Surrogate-model predictions

Q: What does ML-estimated HSE06 give for a single Pd atom replacing Si and a single Mg atom replacing Si on neighbouring sites in 4H-SiC?
A: The fixed-charge binding energy (q = +1) is 0.46 eV.

Task: estimate the ML-estimated HSE06 result for the F_O-Mg_Ti pair in anatase TiO2.
Answer: binding energy (positive if they attract) (between neutral defects) 2.68 eV

Q: What does ML-predicted HSE06 give for a Cl_O substitution paired with Ta substituting for Si in orthorhombic Si2N2O?
A: The complex binding energy with E_F at the conduction band's bottom is 0.46 eV.

Task: estimate the ML-estimated HSE06 result for Ge on Ga's site next to Lu on Ga's site in monoclinic Ga2O3.
Answer: pair binding energy for a Fermi level at the host's own trapped hole's level 0.03 eV

Task: estimate the estimated HSE06 result for Mg on the Zn sublattice and a vacancy left by a missing Se atom on neighbouring sites in zinc-blende ZnSe.
Answer: pair binding energy (Mg_Zn(0) + v_Se(+2) → Mg_Zn–v_Se(+2)) 0.09 eV

Task: estimate the ML-HSE06 result for a complex of substitutional C on the Si sublattice and Ga in place of one Si atom in SiGe, ordered as zinc blende (the real alloy is random).
Answer: binding energy (positive if they attract) (C_Si(0) + Ga_Si(-1) → C_Si–Ga_Si(-1)) 0.09 eV

Task: estimate the ML-estimated HSE06 result for Zr occupying one Sn site directly beside the Zr-on-Sn substitution in litharge-type SnO.
Answer: fixed-charge binding energy (q = 0) 0.08 eV

Task: estimate the ML-HSE06 result for the Cd_Ga-C_i complex in wurtzite GaN.
Answer: binding energy with the Fermi level at mid-gap 1.12 eV